# Predictions of a model fitted to DFT for known or invented materials (not first-principles results)

* CaSbAsO₆ (P312, trigonal): ML-r2SCAN (remark: without LO-TO splitting) ω_max(Γ) 709 cm^-1
* BaAcCS₄ (P2₁/c, monoclinic): ML-r2SCAN (remark: without LO-TO splitting) ω_max(Γ) 1031 cm^-1
* Cs₂MgCd₂Se₄ (C2/m, monoclinic): ML-r2SCAN+rVV10 (remark: without LO-TO splitting) ω_max(Γ) 262 cm^-1
* silver metasilicate (Cmc2₁, orthorhombic): ML-r2SCAN+rVV10 (remark: without LO-TO splitting) ω_max(Γ) 1011 cm^-1
* Bi2NiPdO6 (P312): ML-r2SCAN+U (remark: without LO-TO splitting) ω_max(Γ) 592 cm^-1
* Pb(PO4)F (Pnma): ML-r2SCAN (remark: without LO-TO splitting) ω_max(Γ) 1137 cm^-1
* Cs₂Li₂RuO₄ (C2/m, monoclinic): ML-r2SCAN (remark: without LO-TO splitting) ω_max(Γ) 698 cm^-1
* MgIn₆Sn₄Te₈S₁₅ (P1̄, triclinic): ML-r2SCAN+rVV10 (remark: without LO-TO splitting) ω_max(Γ) 339 cm^-1